Estimates, from a fitted model

For each compound: ML-estimated lattice thermal conductivity [W/m·K]; ML-estimated atomic volume [Å³]; ML-estimated melting point [kelvins]
Te3IrGe: 3.09, 25.9, 1200
Lu3Se4: 3.30, 24.9, 2000
Sc4SbS2: 5.01, 20.3, 1900
Bi1.878Sm0.05Sb1.82Te4.64In0.613: 0.433, 32.5, 830
OTl: 2.51, 17.60, 970
TaRuSn: 5.4, 19.36, 1700
Cr3SbS6: 3.04, 18.43, 1300
Eu2MnS3: 1.93, 24.2, 1700
La0.89Fe4Sb11.77As0.25: 1.47, 22.3, 1200
Sc0.0172Nb0.8428CoSb (F-43m, #216): 4.14, 17.65, 1700
I-42d CdSnSb2: 2.77, 33.9, 680
OsSi3: 10.7, 13.79, 1600
Ti0.5La0.5Ru1.33Rh: 4.83, 16.68, 1800
PtSnBi: 2.18, 23.7, 1100
TiCdAs2: 4.25, 23.0, 1200
La0.89Fe3.97Ru0.03Sb12.02: 1.49, 22.4, 1200